Estimated by a model fitted to DFT

1. tetragonal Ta4N5(100) grown on cubic potassium chloride (100): surrogate r2SCAN+rVV10 (remark: this method failed a lab check: work of separation) separation work 0.67 J/m2
2. Pnma PtSi(101) on I4/mcm W2B(101): surrogate r2SCAN+rVV10 separation work 3.85 J/m2
3. trigonal hafnium disulfide (0001) grown on half-Heusler yttrium platinum antimonide (110): surrogate r2SCAN+rVV10 separation work 0.77 J/m2
4. cubic TbHg(111) grown on cubic yttrium dihydride (110): surrogate r2SCAN+rVV10 separation work 1.94 J/m2